Sb24Ir7Pd in #107
functional: ML-r2SCAN, quasi-harmonic to first order
mean linear thermal expansion at 300 K by r2SCAN: 7.8 10⁻⁶/K

amorphous In78Zn17Ga5 oxide
functional: ML-r2SCAN+rVV10
remark: a learned potential made the glass
density: 6.66 g/cm³

Na10Zr24C13N14(10-1) slab in #12
functional: an ML model of the study of adsorption in HSE06 (starting from r2SCAN's structures)
adsorption energy of O by HSE06: -1.34 eV

a-Cu43Hf14Ta24Ti19
functional: ML-DFT-r2SCAN
remark: a learned potential made the glass
density: 11.09 g/cm³

face-centered cubic nickel, isolated La solute atom
functional: ML-DFT-r2SCAN
heat of solution from its element: 2.21 eV

Sr3Sc2O5S(001) slab in #123, from the bulk band edges
functional: ML-DFT-HSE06
ionization energy: 6.25 eV

Fm-3m Pd(100) on Fd-3m MgRh2O4(100)
functional: ML-r2SCAN+rVV10 with HSE06 band edges
remark: this method failed a lab check
electron barrier: 1.76 eV

Y6Al9Cu2Ni in P1, (010) surface
functional: ML-DFT-r2SCAN
surface energy: 1.42 J/m2

RuSe2(100) [Pa-3] on a BaTiO3(100) [P4mm] substrate
functional: ML-r2SCAN+rVV10
remark: this method failed a lab check
work of separation: 0.74 J/m²

Sn3SeI3Br in #11
functional: ML-r2SCAN+rVV10
remark: without LO-TO splitting
top optical phonon: 188 cm-1

Lu3ScGa8I24Br8 in I-4m2
functional: ML-DFT-HSE06
predicted band gap: 2.42 eV

indium(I) selenide (In2Se) in #63, Va(Se)[0] defect, Se-rich
functional: ML-DFT-r2SCAN
defect formation energy: 1.95 eV

melt-quenched amorphous Al0.4Si0.39Y0.21OxNy (N/(N+O) = 0.16)
functional: ML-DFT-r2SCAN
remark: a learned potential made the glass
formation energy: -2.85 eV/atom

Sc3Rh2Pd(001) slab in #123
functional: ML-DFT-r2SCAN
surface energy: 1.65 J/m2

tin(II) telluride (SnTe) in #225, Sn(i) defect, in the growth that favours it most
functional: ML-r2SCAN+rVV10 with HSE06 band edges
remark: further charges may be stable
formation energy with Fermi level in mid gap: 2.05 eV

CaGaSi in #194
functional: ML-DFT-PBEsol
phonon-limited resistivity at 300 K: 75 μΩ cm